Estimates, from a fitted model

For each compound: ML-estimated lattice constant a [Å]; ML-estimated highest Γ-point phonon frequency [cm⁻¹]; ML-estimated thermal conductivity [W/(m K)]
HoTlS2 [R-3m] 3.965 257 1.4
Ca₃EuInS₆ [R-3c] 11.17 359 1.4
Ti₂Cu₂P [P4/mbm] 6.91 408 8
ScMn1.94Rh0.06 [P63/mmc] 5.920 312 5.6
Na₃MnF₇ [P4/mbm] 7.47 612 1.9
Cu₃Zn₂Ge₄ [P6₃/mmc] 5.188 251 41
Rh₂PbAu [Fm-3m] 5.882 178 48
Yb₁.₈La₀.₂SO₂ [P-3m1] 3.845 458 3.9
TaMnNi₂ [Fm-3m] 4.177 248 31
Fe3PbN [Pm-3m] 4.017 525 6.7
ScMo [Im-3m] 3.188 253 42
SiTi₄H₈Br₄ [P-42₁c] 7.29 1748 2.0
AlCr2Rh [I-4m2] 4.154 309 18
Fe0.6W0.4C [Fm-3m] 4.422 773 18
Rb₂FeMgC₆O₆ [Fm-3m] 8.73 1742 2.5
NdAs₁₂Ru₄ [Im-3] 8.48 302 3.2
Y₃Sr₉(OK)₁₉Br₈ [R-3] 5.883 487 1.2
Zr5Ge3N [P63/mcm] 7.94 450 12
Ta₀.₂Nb₀.₈Ge₂ [P6₂22] 5.130 268 14
NdFePt₃ [I4mm] 4.141 230 14
NdGe₁₂Rh₄ [Im-3] 8.52 278 5.8
Ni₀.₁Cu₀.₉ [Fm-3m] 7.13 263 190
Sn0.09Mn3Cu0.91N0.86 [Pm-3m] 3.930 552 10
Ga₃Ni [P4₂/mnm] 7.18 284 28
Cr₂Pb₂O₇ [Fd-3m] 8.06 889 1.5
Ca₀.₁₄Sr₀.₈₆WO₄ [I4₁/a] 5.492 914 3.0
Sr₂Eu₂Ti₂Cu₂O₁₁ [P4/mmm] 3.798 740 3.5
V₆Si₇Pd₁₆ [Fm-3m] 8.92 360 2.6
PrFe0.39Ru0.61AsO [P4/nmm] 4.032 472 2.8
KNiGe₂ [P4₂/mmc] 5.915 333 15
Ta₂Fe₃Ge [P6₃/mmc] 4.863 346 8
Ba₆Tb₂Ti₄O₁₇ [P6₃/mmc] 5.930 812 1.6